# Surrogate-model predictions for known or invented materials (not first-principles results)

Cu2SbTe (P-6m2) / ML-r2SCAN / lowest-energy plasmon 16.1 eV
Ba2NiN2 (C2/m) / ML-r2SCAN+rVV10 / lowest-energy plasmon 7.3 eV
Zr4Co7Ge6 (Im-3m) / ML-r2SCAN / lowest-energy plasmon 18.8 eV
Ca2InGa4Al3 (P-4m2) / ML-r2SCAN / lowest-energy plasmon 13.2 eV
ZrGa2Sn3 (Pnnm) / ML-r2SCAN / lowest-energy plasmon 14.5 eV
Mg14NiZn (Amm2) / ML-r2SCAN / lowest-energy plasmon 11.3 eV
Zr7Ge3 (P63mc) / ML-r2SCAN / lowest-energy plasmon 17.5 eV
AsCu2 (P4/mmm) / ML-r2SCAN / lowest-energy plasmon 13.9 eV
LaBe6Al2 (Pbcm) / ML-r2SCAN / lowest-energy plasmon 15.2 eV
Y3Ni6Sn5 (Immm) / ML-r2SCAN / lowest-energy plasmon 14.7 eV
Sr2Mn4InSi3 (P-4m2) / ML-r2SCAN / lowest-energy plasmon 13.7 eV
MgPdAuGa2 (I-4m2) / ML-r2SCAN / lowest-energy plasmon 12.8 eV
Ca3Al2Pt2 (Cmmm) / ML-r2SCAN / lowest-energy plasmon 11.7 eV
TbCu2Al2 (P4/nmm) / ML-r2SCAN / lowest-energy plasmon 14.3 eV
Ta3Y2S6 (P63/mcm) / ML-r2SCAN / lowest-energy plasmon 20.1 eV
Mn3ZnAg2Al3 (P-62m) / ML-r2SCAN / lowest-energy plasmon 13.9 eV
DyV2ZnCd5 (C2/m) / ML-r2SCAN / lowest-energy plasmon 11.7 eV
LaYSc2Se4 (P2/m) / ML-r2SCAN / lowest-energy plasmon 9.9 eV
Ti4Al3 (P6/mmm) / ML-r2SCAN / lowest-energy plasmon 16.8 eV
Mg5Pt4 (C2/m) / ML-r2SCAN / lowest-energy plasmon 13.4 eV
HfBe12 (I4/mmm) / ML-r2SCAN / lowest-energy plasmon 19.4 eV
LaPtZn2Ge (Imm2) / ML-r2SCAN / lowest-energy plasmon 13.5 eV
Tl6CuIr4Pt (Cmcm) / ML-r2SCAN / lowest-energy plasmon 12.2 eV
SrGa3 (C2/m) / ML-r2SCAN+rVV10 / lowest-energy plasmon 12.5 eV